Surrogate-model predictions for materials that may not exist (not simulated directly).

ML-r2SCAN+rVV10 with HSE06 band edges run on As1 Mg1 P1 Sn1 [No. 24], Al substituting for Sn, at the defect's most favorable μ limit (remark: further charges may be stable) finished: defect formation energy with EF halfway between the VBM and CBM = 0.66 eV
an ML model of the study of a defect (r2SCAN, against HSE06's band edges, with one trapped carrier's self-interaction removed) run on Be2 Cd1 Se3 [No. 43], Tl substituting for Cd (remark: further charges may be stable) finished: defect formation energy at mid-gap under the most favorable growth conditions = 0.93 eV
ML-r2SCAN with HSE06 band edges run on S3 Se1 Zn4 [No. 139], Zr substituting for Zn, at the defect's most favorable μ limit (remark: further charges may be stable) finished: defect formation energy with EF halfway between the VBM and CBM = -0.14 eV
ML-r2SCAN+rVV10 with HSE06 band edges run on Au1 Ca2 Sb1 [No. 225], Si substituting for Sb, at the defect's most favorable μ limit (remark: further charges may be stable) finished: defect formation energy with EF halfway between the VBM and CBM = 0.32 eV
ML-r2SCAN with HSE06 band edges run on Pb2(PO4)Cl [P21/c], N on O's site, in the growth that favours it most (remark: further charges may be stable) finished: defect formation energy with EF halfway between the VBM and CBM = 2.12 eV
ML-r2SCAN+rVV10 with HSE06 band edges run on K3MnIr4Rh3S14 [R-3m], V on Mn's site, in the growth that favours it most (remark: further charges may be stable) finished: defect formation energy with EF halfway between the VBM and CBM = 0.45 eV
ML-r2SCAN with HSE06 band edges run on SrPdO3 [Pm-3m], interstitial Sr, in the growth that favours it most (remark: further charges may be stable) finished: defect formation energy with EF halfway between the VBM and CBM = 5.08 eV
ML-r2SCAN with HSE06 band edges run on Cs1 S8 Sc5 [No. 12], F substituting for S, at the defect's most favorable μ limit (remark: further charges may be stable) finished: defect formation energy with EF halfway between the VBM and CBM = -0.06 eV
ML-r2SCAN with HSE06 band edges run on Ba2 F2 Hg1 Te2 [No. 115], antisite Hg on the Ba sublattice, at the defect's most favorable μ limit (remark: further charges may be stable) finished: defect formation energy with EF halfway between the VBM and CBM = 1.31 eV
ML-r2SCAN with HSE06 band edges run on Hf1 O8 Zr3 [No. 121], Al substituting for Hf, at the defect's most favorable μ limit (remark: further charges may be stable) finished: defect formation energy with EF halfway between the VBM and CBM = 0.53 eV
an ML model of the study of a defect (r2SCAN, against HSE06's band edges) run on Be3 O4 Zn1 [No. 221], Na interstitial (remark: further charges may be stable) finished: defect formation energy at mid-gap under the most favorable growth conditions = 5.82 eV
an ML model of the study of a defect (r2SCAN, against HSE06's band edges) run on SbON [P21/c], interstitial H (remark: further charges may be stable) finished: defect formation energy at mid-gap under the most favorable growth conditions = 0.63 eV
ML-r2SCAN with HSE06 band edges run on Be1 S4 Zn3 [No. 121], Li substituting for Zn, at the defect's most favorable μ limit (remark: further charges may be stable) finished: defect formation energy with EF halfway between the VBM and CBM = -0.38 eV
ML-r2SCAN with HSE06 band edges run on O12 Sc6 Te1 [No. 148], antisite Sc on the Te sublattice, at the defect's most favorable μ limit (remark: further charges may be stable) finished: defect formation energy with EF halfway between the VBM and CBM = 2.46 eV
an ML model of the study of a defect (r2SCAN+rVV10, against HSE06's band edges) run on WS2 [P63/mmc], interstitial Na (remark: further charges may be stable) finished: defect formation energy at mid-gap under the most favorable growth conditions = 1.88 eV
ML-r2SCAN with HSE06 band edges run on Bi3Ga5O12 [Ia-3d], F on O's site, in the growth that favours it most (remark: further charges may be stable) finished: defect formation energy with EF halfway between the VBM and CBM = 0.80 eV
an ML model of the study of a defect (r2SCAN, against HSE06's band edges, with one trapped carrier's self-interaction removed) run on O2 Sn1 [No. 136], Y substituting for Sn (remark: further charges may be stable) finished: defect formation energy at mid-gap under the most favorable growth conditions = 2.13 eV
ML-r2SCAN with HSE06 band edges run on SrVO2(SeO3)F [Pbca], S on F's site, in the growth that favours it most (remark: further charges may be stable) finished: defect formation energy with EF halfway between the VBM and CBM = 5.32 eV
ML-r2SCAN with HSE06 band edges run on Hf9 O32 Sn3 Ti4 [No. 2], Cl substituting for O, at the defect's most favorable μ limit (remark: further charges may be stable) finished: defect formation energy with EF halfway between the VBM and CBM = 1.49 eV
an ML model of the study of a defect (r2SCAN, against HSE06's band edges) run on Ga4 O9 Sr3 [No. 2], H interstitial (remark: further charges may be stable) finished: defect formation energy at mid-gap under the most favorable growth conditions = 0.14 eV
ML-r2SCAN with HSE06 band edges run on Ca4HfZr3Bi8S24 [P21/m], S vacancy, in the growth that favours it most (remark: further charges may be stable) finished: defect formation energy with EF halfway between the VBM and CBM = 0.53 eV
an ML model of the study of a defect (r2SCAN+rVV10, against HSE06's band edges) run on dry ice (CO2), Cl interstitial (remark: further charges may be stable) finished: defect formation energy at mid-gap under the most favorable growth conditions = 3.10 eV
an ML model of the study of a defect (r2SCAN+rVV10, against HSE06's band edges) run on Hf1 I4 [No. 15], Te substituting for I (remark: further charges may be stable) finished: defect formation energy at mid-gap under the most favorable growth conditions = 0.97 eV
ML-r2SCAN with HSE06 band edges run on Ba3(BO3)As [P63/mmc], F on O's site, in the growth that favours it most (remark: further charges may be stable) finished: defect formation energy with EF halfway between the VBM and CBM = 1.33 eV